Values estimated by a neural network for real and hypothetical materials

With ML-r2SCAN, we obtain for a (0 0 1) slab of Er2MnAu4Ge2 (space group I4/mmm) an OH adsorption energy (r2SCAN) of -1.1 eV.
With ML-r2SCAN, we obtain for the (001) surface of Cd2La2Se5 (space group P21/c) an ionisation energy of 5.7 eV.
With ML-r2SCAN, we obtain for Ba3Ga3NbSn2O14 (space group Pmn2_1) an electronic dielectric constant of 3.7.
With ML-r2SCAN, we obtain for Sr4GeAg3 (space group Pmm2) a compression modulus of 32 GPa.
Calculations on the InGaP2(001)–LaRu2 interface with ML-r2SCAN with HSE06 band edges (remark: this method failed a lab check) yield an electron injection barrier of 0.6 eV.
Calculations on Pb3MgSe2S2 (space group I4/mmm) with ML-r2SCAN yield a hole effective mass of 0.21 m₀.
Calculations on Pd2Ge on Ge(001) with ML-r2SCAN yield an interfacial energy of 0.9 J/m².
With ML-r2SCAN+rVV10 with HSE06 band edges, we obtain for a Bi4Se3(0001) [R-3m]/ZrO2(111) [Fm-3m] stack (remark: this method failed a lab check) an electron injection barrier of 1.4 eV.
With ML-r2SCAN+rVV10, we obtain for ZrTe8Cl6 (space group P-1) a predicted band gap of 1.1 eV.
With ML-r2SCAN, we obtain for K5TaO5 (space group Pbcm) a directionally averaged lattice thermal conductivity κl at room temperature for a monoisotopic composition (Peierls–Boltzmann equation, r2SCAN) of 1.1 W/m-K.
Calculations on a-AlSiON (29.6 at.% Al, 13.3 at.% Si, 29.7 at.% O and 27.4 at.% N) with ML-r2SCAN with HSE06's shift (remark: a learned potential made the glass; this method failed a lab check) yield a predicted band gap energy by the Tauc method of 4.8 eV.
Calculations on the β-Ga2O3(100)–Ni3Sb interface with ML-r2SCAN with HSE06 band edges (remark: this method failed a lab check) yield an electron injection barrier of 0.5 eV.